Surrogate-model predictions

Formula, Space group, System, Theory, Binding energy (positive if they attract) (Fermi level at mid-gap) [eV]
monoclinic HfO2, P21/c, Al on Hf's site next to interstitial N, ML-DFT-HSE06, 0.77